## Y$_{20}$Ga$_{5}$Te$_{9}$Se$_{6}$ (R3, no. 146)
ML-r2SCAN+rVV10 results
C$_{11}$: 122 GPa

## La$_{6}$PtNiSn$_{2}$ (I4/mmm, no. 139)
ML-r²SCAN results
ε$_{2}$^inter(0.75 eV): 37.0

## I$_{2}$Ni$_{3}$Si$_{5}$ (Ibam, no. 72)
ML-r²SCAN results
energetic preference for ferromagnetism over the lowest-lying alternative ordering: -1 meV per magnetic atom

## KGaPo$_{2}$ (I4/mcm, no. 140)
ML-r2SCAN+rVV10 results
m$_{dh}$*: 1.53 m_0

## Li$_{18}$BeCl$_{20}$ (P3m1, no. 156)
ML-r2SCAN+rVV10 results
estimated direct gap E$_{g}$^dir: 6.31 eV

## La$_{2}$Au$_{4}$GaGe$_{3}$ (C2, no. 5)
ML-r²SCAN results
bandwidth of hyperbolic dispersion: 0.000 eV

## Sc$_{6}$SeO$_{12}$ (R$\bar{3}$, no. 148)
ML-r2SCAN+U results
phonon free energy at 50 K: 73.2 meV per atom

## SrSc2 (P63/mmc)
ML-r²SCAN results
phonon free energy at 200 K: -8.4 meV per atom